# Predictions of a model fitted to DFT for possibly hypothetical materials (not first-principles results)

ML-r²SCAN shifted to the HSE06 gap run on LuMgPO [R-3m] finished: direct optical absorption onset E_onset at 1 μm⁻¹ = 2.95 eV
ML-r²SCAN+rVV10 shifted to the HSE06 gap run on KBBr4 [P-42_1c] finished: direct optical absorption onset E_onset at 1 μm⁻¹ = 6.14 eV
ML-r²SCAN+rVV10 shifted to the HSE06 gap run on Bi14GeBr16 [P-1] finished: direct optical absorption onset E_onset at 1 μm⁻¹ = 1.71 eV
ML-r²SCAN+U shifted to the HSE06 gap run on Cd2Ni3TeO8 [P1] finished: direct optical absorption onset E_onset at 1 μm⁻¹ = 3.34 eV
ML-r²SCAN+U shifted to the HSE06 gap run on RbKUF6 [P-31c] finished: direct optical absorption onset E_onset at 1 μm⁻¹ = 6.84 eV
ML-r²SCAN shifted to the HSE06 gap run on Ba3Ca3Pa3In3Co2O22 [F-43m] finished: direct optical absorption onset E_onset at 1 μm⁻¹ = 2.77 eV
ML-r²SCAN shifted to the HSE06 gap run on LaCrN3 [R3m] finished: direct optical absorption onset E_onset at 1 μm⁻¹ = 1.94 eV
ML-r²SCAN shifted to the HSE06 gap run on CaAlF5 [Immm] finished: direct optical absorption onset E_onset at 1 μm⁻¹ = 9.82 eV
ML-r²SCAN shifted to the HSE06 gap run on SrCu2GeS4 [Ama2] finished: direct optical absorption onset E_onset at 1 μm⁻¹ = 2.67 eV
ML-r²SCAN shifted to the HSE06 gap run on CaSc2(SO3)4 [P-1] finished: direct optical absorption onset E_onset at 1 μm⁻¹ = 5.37 eV
ML-r²SCAN shifted to the HSE06 gap run on KNd(SO4)2 [P2_1/c] finished: direct optical absorption onset E_onset at 1 μm⁻¹ = 7.59 eV
ML-r²SCAN+U shifted to the HSE06 gap run on Li3CoTiO5 [C2/m] finished: direct optical absorption onset E_onset at 1 μm⁻¹ = 4.10 eV